At the ML-r2SCAN meta-GGA level, the V_Au^{0} defect in AuAl2 (Fm-3m, cubic) (at the Au-rich extreme) shows an E_form of 2.97 eV.

According to ML-r2SCAN meta-GGA, the V_Ag^{0} defect in Ag9Bi2Mo3Rh (Fm-3m, cubic) (at the Ag-rich extreme) has an E_form of 0.39 eV.